Surrogate-model predictions

When hexagonal YCu5(10-10) grown on orthorhombic BiVO4(010) is calculated with ML-predicted r²SCAN+rVV10 (remark: this method failed a lab check: work of separation), the interfacial work of separation is 1.93 J m-2.

We ran ML-predicted r²SCAN+rVV10 on tetragonal CuAl2(110) grown on hexagonal TaSi2(0001) and found that its interfacial work of separation is 3.31 J m-2.

When monoclinic MgWO4(010) grown on tetragonal TeO2(101) is calculated with ML-predicted r²SCAN+rVV10, the interfacial work of separation is 0.6 J m-2.

When monoclinic In2Ge2O7(110) grown on orthorhombic SrZnO2(100) is calculated with ML-predicted r²SCAN+rVV10, the interfacial work of separation is 1.21 J m-2.